Within ML-r2SCAN meta-GGA, La3Mg7Rh4 (Fddd, #70) is found to have a bare plasma frequency ωpl of 2.69 eV. A (10-10) slab of Mg3Pt (P63cm, #185) was studied in ML-r2SCAN meta-GGA, where its work function φ equals 3.48 eV. A (1 0 1) slab of C16H13Cl (I4/mmm, #139) was studied in ML-r2SCAN meta-GGA, where its surface energy σ equals 0.03 J m⁻². Within ML-r2SCAN+rVV10 with HSE06 band edges, the monolayer MoSe2/VTe2 interface (remark: this method failed a lab check) is found to have an n-type barrier height of 1.03 eV. Nb14RhMg (Cmmm, #65) was studied in ML-r2SCAN meta-GGA, where its bare plasma frequency ωpl equals 4.79 eV. Within ML-r2SCAN+U, CaLaTiO4 (Aem2, #39) (remark: without LO-TO splitting) is found to have a highest optical phonon frequency at Γ of 665 cm^-1. A (0 0 1) slab of Ga4Ge4As2O15 (P-42m, #111) (from the bulk band edges) was studied in ML-HSE06 hybrid DFT, where its ionisation energy equals 6.93 eV. the monolayer PdS2/NiSi2(111) interface was studied in ML-r2SCAN+rVV10 with HSE06 band edges (remark: this method failed a lab check), where its n-type barrier height equals 0.69 eV. Within ML-r2SCAN meta-GGA, a-FeZrB (atomic ratio Fe:Zr:B = 70:15:15) (remark: a learned potential made the glass; the modulus is about 15% above a fully relaxed glass's) is found to have a Young's modulus of 139 GPa. non-crystalline SbPTeS (atomic ratio Sb:P:Te:S = 12:23:25:40) was studied in ML-r2SCAN+rVV10 (remark: a learned potential made the glass), where its E_form equals -0.06 eV per atom. Within ML-RPBE, a (1 0 0) slab of Nd7DyBi8 (Fm-3m, #225) is found to have a RPBE ΔE_ads(*H) of 0.63 eV. Within ML-r2SCAN+rVV10, Li2SiS3 (Cmc21) is found to have an isotope-pure κph at room temperature, averaged over directions (BTE, r2SCAN) of 6.8 W m⁻¹ K⁻¹. Within ML-r2SCAN meta-GGA, a largely disordered Al3Pt/amorphous HfSiO4 stack, with 4.5 interfacial O atoms per nm² (remark: a learned potential made the glass; this method failed a lab check) is found to have an effective work function of the metal on the dielectric of 3.87 eV. The (100) surface of YPd2In2 (P21/m) was studied in ML-r2SCAN meta-GGA, where its work function φ equals 4.09 eV. amorphous Al65As29Ta6 oxide was studied in ML-r2SCAN meta-GGA (remark: a learned potential made the glass), where its E_form equals -2.77 eV per atom. Rh(001)/InTaO4(−111) was studied in ML-r2SCAN+rVV10 with HSE06 band edges, where its n-type barrier height equals 2.30 eV.